Estimated by a model fitted to DFT

crystal	functional	remark	ideal work of separation [J/m2]
Zr₃Ge(100) grown on NaLuS₂(101̄4)	ML-predicted r²SCAN+rVV10	this method failed a lab check: work of separation	1.43
CrB(010) grown on As(0001)	ML-predicted r²SCAN+rVV10	-	2.47
Nb₃Ge(100) grown on Ta₂N(101̄0)	ML-predicted r²SCAN+rVV10	-	5.25